Estimates, from a fitted model

For each compound: ML-estimated volume per atom [Å³]; ML-estimated T_m [kelvin]; ML-estimated Debye characteristic temperature [K]
Ag1 O6 Rh1 Se2 | 13.53 920 270
Mg1 Na1 O4 V1 | 11.96 1400 550
Au6 Pd5 | 15.90 1400 220
As2 Fe3 H24 N12 S6 (space group P-1, No. 2) | 10.62 510 310
B1 Cl1 Li4 Mg1 O4 | 11.37 1300 540
CaTm2NiO5 | 12.08 2300 410
Sn2B2O7 | 10.49 1600 560
As1 Hg1 O9 S2 (space group Pna2_1, No. 33) | 13.41 700 270
Co1 H4 N2 O6 Sr4 V2 | 12.03 1500 390
Cl2 Fe1 Na6 O3 S1 | 18.28 980 320
In1 Mn3 | 15.86 1300 290
Ag1 Co1 Cr1 H1 O5 | 11.92 910 320
Sb0.4Nb0.6O2 | 13.17 1400 390
Al1 Br3 C5 Ga1 O5 | 21.0 590 190
As3 Cl1 O12 Te2 Zn4 | 15.36 1100 300
Cu1 Ho1 P2 | 16.81 1500 320
Cu1 Ni1 O22 Sb8 W2 | 13.99 1100 310
Cd1 O3 Zr1 | 12.91 2100 430
Ag3 Cs1 Te5 Y2 (space group Cmcm, No. 63) | 31.0 1300 160
Ca1 I4 La1 | 38.8 1000 130
Bi1 O8 P1 Te1 Tl2 | 16.14 1000 230
H6 Hg6 Na2 O7 | 14.60 590 160
Cd5 Ga2 | 20.8 500 190
Eu2 O4 Sr1 | 15.31 2300 360